crystal	symmetry	method	polaron effective mass m_p* (holes) [m0]
orthorhombic CuRb₂Se₂	Immm, No. 71	ML-r2SCAN+rVV10 and r2SCAN	3.39
tetragonal Mg₄P₂O	I4/mmm, No. 139	ML-r2SCAN	1.23
HgIn2Te4	Cmce	ML-r2SCAN+rVV10 and r2SCAN	0.44
La3AlS6	R3	ML-r2SCAN	1.53
orthorhombic BiSrBa₂As	Cmc2₁, No. 36	ML-r2SCAN+rVV10 and r2SCAN	0.63
orthorhombic GaLaOTe₂	Pca2₁, No. 29	ML-r2SCAN	0.65
monoclinic Be₂TeSe	Pm, No. 6	ML-r2SCAN+rVV10 and r2SCAN	0.45
tetragonal ZnCu₂O₄	I4₁/a, No. 88	ML-r2SCAN	4.2
triclinic U₃Mg₃Sm₂Se₁₂O₄	P1̄, No. 2	ML-r2SCAN	2.83
tetragonal InAcSeS	I4̄m2, No. 119	ML-r2SCAN+rVV10 and r2SCAN	0.38
monoclinic ZnCa₂SbP	P2₁/m, No. 11	ML-r2SCAN+rVV10 and r2SCAN	0.213
Ba4SnP4	P42/nmc	ML-r2SCAN+rVV10 and r2SCAN	1.25